Values estimated by a neural network for known or invented materials (not calculations)

1. orthorhombic CuNdO$_3$(100) slab [Pbcm], from the bulk band edges: ML-hybrid DFT (HSE06) (remark: 4f levels left out) ionization energy 6.67 eV
2. trigonal GaCoCuF$_6$(11$\bar{2}$4) slab [P$\bar{3}$1c], from the bulk band edges: ML-r2SCAN+U ionization energy 5.13 eV
3. monoclinic Pt$_3$Ca$_2$O$_8$(110) slab [C2/m], from the bulk band edges: ML-hybrid DFT (HSE06) ionization energy 6.03 eV
4. monoclinic CdCu$_2$GeSe$_2$S$_2$(100) slab [C2], from the bulk band edges: ML-DFT (r2SCAN) ionization energy 4.87 eV
5. trigonal Al$_2$AgKBr$_8$(10$\bar{1}$3) slab [P$\bar{3}$], from the bulk band edges: ML-hybrid DFT (HSE06) ionization energy 7.60 eV
6. C13H17BO3 [P-1], (011) surface, from the bulk band edges: ML-hybrid DFT (HSE06) ionization energy 5.94 eV
7. tetragonal Y$_2$CuSiNi$_2$O$_8$(112) slab [I4$_1$/acd], from the bulk band edges: ML-hybrid DFT (HSE06) ionization energy 6.44 eV
8. rhombohedral Li$_2$(BH$_4$)(CH$_2$) [R$\bar{3}$], (11$\bar{2}$0) surface plane, from the bulk band edges: ML-DFT (r2SCAN) ionization energy 6.24 eV
9. triclinic CrN$_3$H$_9$Br$_3$(101) slab [P$\bar{1}$], from the bulk band edges: ML-DFT (r2SCAN) ionization energy 6.29 eV
10. monoclinic ThBaTl$_2$Se$_4$(001) slab [P2/m], from the bulk band edges: ML-r2SCAN+rVV10 ionization energy 4.05 eV
11. rhombohedral Sr$_2$TeSe(11$\bar{2}$6) slab [R$\bar{3}$m], from the bulk band edges: ML-hybrid DFT (HSE06) ionization energy 4.84 eV
12. triclinic potassium plumbite(010) slab [P$\bar{1}$], from the bulk band edges: ML-DFT (r2SCAN) ionization energy 3.52 eV
13. tetragonal ZnHgK$_2$H$_4$(001) slab [I$\bar{4}$2m], from the bulk band edges: ML-hybrid DFT (HSE06) ionization energy 4.52 eV
14. rhombohedral CaMnSi$_2$O$_6$(0001) slab [R$\bar{3}$], from the bulk band edges: ML-hybrid DFT (HSE06) ionization energy 4.49 eV
15. CuGaO2 [P63/mmc], (10-11) surface, from the bulk band edges: ML-DFT (r2SCAN) ionization energy 4.44 eV
16. rhombohedral barium hexafluoroplumbate(11$\bar{2}$0) slab [R$\bar{3}$m], from the bulk band edges: ML-DFT (r2SCAN) ionization energy 9.70 eV